About these data: all values are estimated by a machine-learned model of the named method and are neither calculated nor measured. Some random noise has been added.

Entry for the Cd_Hf–Si_O center in monoclinic HfO2: ML-DFT-HSE06 pairing energy for neutral defects (positive = bound) = 3.1 eV.
Our ML-DFT-HSE06 estimate of the binding energy of the complex (energy cost of separating the pair) for neutral pair from neutral constituents for a pair made of Se replacing C and the Sc interstitial in 4H-SiC is 0.1 eV.
For the amorphous Hf0.7Ga0.3O1.85/SiGe3(001) heterointerface hosting B on the Si sublattice (remark: an idealized interface; a learned potential made the glass), the interfacial segregation energy expected from ML-DFT-r2SCAN is about -0.5 eV.
With the ML-DFT-r2SCAN functional, the impurity-modified work of separation for a film of Ag(001) on PtCoO2(01-12) (delafossite type) with Cl at a dose of 4.6e14 cm^-2 at the interface (remark: not checked against measurements) works out to 0.5 J m-2.
If you need the dopant segregation energy for the Er/Si(001) interface with Cl at an interstitial site (remark: an idealized interface), ML-DFT-r2SCAN gives -5.5 eV.
ML-DFT-HSE06 neutral complex binding energy for the first-neighbour pair formed by an adsorbed B atom and a single Ba atom replacing Mo in monolayer MoSe2: about 1.94 eV.
Applied to a complex of a substitutional vanadium impurity and an interstitial ruthenium atom in diamond-cubic Ge (#227), ML-DFT-HSE06 gives the complex binding energy (energy cost of separating the pair) for neutral pair from neutral constituents as about 1.6 eV.
The ML-DFT-HSE06 functional places the binding energy (positive if they attract) (between neutral defects) for interstitial Hf next to interstitial Ta in zinc-blende SiGe (F-43m, an ordered alloy) at 1.4 eV.
If you need the solute segregation energy (energy with the dopant at its preferred interface site less that with it in the semiconductor) for the ScRh (relaxed from COD 2310892)/SiGe(110) interface with Sb occupying one Si site (remark: an idealized interface), ML-DFT-r2SCAN gives -1.19 eV.
Turning to the Zr–F complex (Zr_{i}–F_{i}) in zinc-blende ZnTe, the ML-DFT-HSE06 association energy (> 0 is attractive) for neutral pair from neutral constituents amounts to about 2.42 eV.
ML-r²SCAN+rVV10 relaxed work of separation (impurity left on the energetically preferred surface) for a film of Sn(100) on HfN(001) (rock salt type) with B at an areal density of 9.8 nm^-2 at the interface (remark: this method has passed no lab check, and failed one on pairs that react): about 2.1 J m-2.
ML-DFT-r2SCAN predicts the dopant segregation energy (best interface site relative to the semiconductor interior, negative if the interface is preferred) for the HfGe (FeB type)/Ge(110) heterointerface hosting one Co atom in an interstitial position (remark: an idealized interface) to be -2.5 eV.
What does ML-DFT-HSE06 give for the binding energy (positive if they attract) (between neutral defects) of Li on Si's site next to interstitial S in zinc-blende SiGe (F-43m, an ordered alloy)? 2.19 eV.
Note that the ML-DFT-HSE06 binding energy of the complex (neutral defects, positive means attraction) for the complex formed by Mn at an interstitial site and vanadium at an interstitial site in beta-trisilicon tetranitride is 2.3 eV.
This section concerns a layer of Au(001) on a substrate of TaN-terminated Ta2N(10-11) (ε-Fe2N type) with S at 0.94 monolayer coverage sandwiched between them (remark: not checked against measurements), whose relaxed separation energy per unit area in ML-DFT-r2SCAN is 0.6 J m-2.
